Estimated by a model fitted to DFT

Pm3̄m Mg₃NF₃ (100) on a Pa3̄ PtAs₂ (100) substrate / ML-estimated r2SCAN+rVV10 / W_sep: 0.9 J/m²
P6/mmm VB₂ (101̄1) on a Pmmn RuB₂ (110) substrate / ML-estimated r2SCAN+rVV10 / W_sep: 3.93 J/m²
Y (0001)/Ga-ended Ti₂GaC (0001) interface / ML-estimated r2SCAN+rVV10 (remark: this method has passed no lab check, and failed one on pairs that react) / W_sep: 3.2 J/m²
Pm3̄m TbMg (100) on a Cmcm InPO₄ (011) substrate / ML-estimated r2SCAN+rVV10 (remark: this method failed a lab check: work of separation) / W_sep: 3.82 J/m²
W (110)/MoC (101̄0) interface / ML-estimated r2SCAN+rVV10 (remark: this method has passed no lab check, and failed one on pairs that react) / W_sep: 6.11 J/m²
R3̄m Bi₂Se₃ (0001) on a Fm3̄m PbF₂ (111) substrate / ML-estimated r2SCAN+rVV10 / W_sep: 0.35 J/m²
F4̄3m GaP (100) on a Pm3̄m KTaO₃ (110) substrate / ML-estimated r2SCAN+rVV10 / W_sep: 0.94 J/m²
P213 CoSi(100) on Pm-3m FeNi3(111) / ML-estimated r2SCAN+rVV10 / W_sep: 4.08 J/m²